Properties predicted by machine learning for materials that may not exist.

intermetallic Mg3WAl (001) surface in Cmcm, No. 63 / ML-GGA-PBEsol / WF: 3.72 eV
Fe4B6O13 in Cc, No. 9 / ML-HSE06 / predicted band-gap energy: 3.47 eV
amorphous HfO2–largely disordered BaHf interface / ML-r²SCAN (remark: a learned potential made the glass; this method failed a lab check) / effective work function of the metal on the dielectric: 3.29 eV
amorphous HfO2–crystalline NbAlC2 interface, interfacial oxygen 4.5 nm⁻² / ML-r²SCAN (remark: a learned potential made the glass; this method failed a lab check) / effective work function of the metal on the dielectric: 3.81 eV